Estimated by a model fitted to DFT

crystal  functional  remark  work of separation [J/m²]
bcc Nb(110) on orthorhombic ZnSiN₂(120)  ML-estimated r²SCAN+rVV10  this method failed a lab check: work of separation  3.08
fcc Th(100) on cubic LiBr(100)  ML-estimated r²SCAN+rVV10  this method failed a lab check: work of separation  0.46
tetragonal Ca₄Sb₂O(001) on cubic PbTe(100)  ML-estimated r²SCAN+rVV10  -  0.9
P63/mmc PtSn(10-10) on Pm-3m VIr3(100)  ML-estimated r²SCAN+rVV10  -  3.22
tetragonal MnIr(101) on cubic La(110)  ML-estimated r²SCAN+rVV10  -  2.94
fcc Au(111) on tetragonal Bi₂O₂Se(112)  ML-estimated r²SCAN+rVV10  this method failed a lab check: work of separation  0.92
α-V₂C(110) on tetragonal LiOH(001)  ML-estimated r²SCAN+rVV10  this method failed a lab check: work of separation  1.13
monoclinic TaSe₃(102̄) on orthorhombic NbB(010)  ML-estimated r²SCAN+rVV10  -  2.59
WC-type MoP(101̄0) on δ-Ni₂Si(001)  ML-estimated r²SCAN+rVV10  -  2.87
tetragonal Pd₄Se(100) on orthorhombic MgB₇(001)  ML-estimated r²SCAN+rVV10  this method failed a lab check: work of separation  3.92
F-43m ZnTe(110) on Imma NiFe2O4(100) [spinel (110)]  ML-estimated r²SCAN+rVV10  -  1.17
monoclinic Ni₃Sn₄(001) on cubic NbC(100)  ML-estimated r²SCAN+rVV10  -  1.77
Pm-3m Ti3AlN(110) on Fm-3m SrSe(100)  ML-estimated r²SCAN+rVV10  this method failed a lab check: work of separation  1.15
orthorhombic SrNbO₃(010) on hexagonal PtSn(101̄0)  ML-estimated r²SCAN+rVV10  -  1.54
cubic TaC(100) on orthorhombic SrCaGe(101)  ML-estimated r²SCAN+rVV10  this method failed a lab check: work of separation  1.26
cubic CoAl(110) on cubic SrZrO₃(100)  ML-estimated r²SCAN+rVV10  this method failed a lab check: work of separation  1.7
cubic TbHg(100) on cubic ZrO₂(110)  ML-estimated r²SCAN+rVV10  this method failed a lab check: work of separation  2.12
β-W(111) on hexagonal Sm(0001)  ML-estimated r²SCAN+rVV10  -  3.84
Fddd TiSi2(001) on Pm-3m FeRh(111)  ML-estimated r²SCAN+rVV10  -  3.59
P4132 Ta3Al2C(100) on I41/amd MoB(001)  ML-estimated r²SCAN+rVV10  -  4.36
interface between Sc(0001) and Y-terminated YB₂(0001)  ML-estimated r²SCAN+rVV10  this method has passed no lab check, and failed one on pairs that react  2.28
orthorhombic RuGa₂(111) on trigonal ThCu₂P₂(101̄1)  ML-estimated r²SCAN+rVV10  -  1.55
cubic TiW(100) [bcc (100)] on NaTl-type LiGa(100)  ML-estimated r²SCAN+rVV10  -  3.11
tetragonal Cu₂ZnGeS₄(110) on cubic Y₂Ti₂O₇(100)  ML-estimated r²SCAN+rVV10  -  0.71
trigonal Co₂AlSi₂(011̄1) on tetragonal BaSrTi₂O₆(100) [perovskite (110)]  ML-estimated r²SCAN+rVV10  this method failed a lab check: work of separation  1.34
cubic HoTl(110) on chalcopyrite AgInTe₂(110)  ML-estimated r²SCAN+rVV10  this method failed a lab check: work of separation  1.36
C15 HfMo₂(111) on C15 NdPt₂(111)  ML-estimated r²SCAN+rVV10  -  5.02
cubic CoAl(100) on SiO₂(101) [P4₁2₁2]  ML-estimated r²SCAN+rVV10  this method failed a lab check: work of separation  2.76
Pnma SrHfO3(001) on Cmc21 Sr2Nb2O7(010)  ML-estimated r²SCAN+rVV10  -  1.11
P63/mmc Dy(10-10) on I4/mmm Ba2SnO4(001)  ML-estimated r²SCAN+rVV10  this method failed a lab check: work of separation  1.42
tetragonal CoSn₂(100) on hexagonal WS₂(0001)  ML-estimated r²SCAN+rVV10  this method failed a lab check: work of separation  0.42
C2/m Ni3Sn4(001) on Fm-3m Cu(100)  ML-estimated r²SCAN+rVV10  -  2.44